Surrogate-model predictions

surrogate r2SCAN+rVV10 run on Nb₅Te₄(110) covered by TiRe(111) finished: work of separation per unit area = 2.6 J/m2
surrogate r2SCAN+rVV10 run on KYS₂(101̄4) covered by BaSnO₃(100) finished: work of separation per unit area = 2.1 J/m2
surrogate r2SCAN+rVV10 run on CuAlTe₂(001) covered by Hf(101̄1) (remark: this method failed a lab check: work of separation) finished: work of separation per unit area = 2.3 J/m2
surrogate r2SCAN+rVV10 run on P63/mcm Nb5N6(10-10) on F-43m BAs(110) (remark: this method failed a lab check: work of separation) finished: work of separation per unit area = 2.4 J/m2
surrogate r2SCAN+rVV10 run on Bi₂GeTe₄(0001) covered by Sb(0001) (remark: this method failed a lab check: work of separation) finished: work of separation per unit area = 0.4 J/m2
surrogate r2SCAN+rVV10 run on Ce(111) on top of Ca-terminated orthorhombic perovskite-structured CaSnO₃(010) (remark: this method failed a lab check: a work of adhesion's change between two substrates) finished: interface separation energy = 1.6 J/m2
surrogate r2SCAN+rVV10 run on Fm-3m CdF2(111) on P63/mmc BaNiO3(10-10) finished: work of separation per unit area = 0.6 J/m2
surrogate r2SCAN+rVV10 run on tetragonal YSi₂(001) covered by MnPt(101) finished: work of separation per unit area = 3 J/m2
surrogate r2SCAN+rVV10 run on CoAl(110) on top of Fe2P-structured Pd₂Si(112̄1) (remark: this method has passed no lab check, and failed one on pairs that react) finished: interface separation energy = 3.2 J/m2
surrogate r2SCAN+rVV10 run on AlPO₄(0001) covered by SrMg₂Sb₂(101̄1) finished: work of separation per unit area = 1.4 J/m2
surrogate r2SCAN+rVV10 run on Dy(0001) covered by monoclinic MoO₂(010) finished: work of separation per unit area = 3.7 J/m2
surrogate r2SCAN+rVV10 run on KGa₃(112) covered by Al(100) (remark: this method failed a lab check: work of separation) finished: work of separation per unit area = 1.4 J/m2